At the ML-r²SCAN level, monoclinic Ti₅As in C2 shows a states at Fermi level of 0.77 per eV per atom.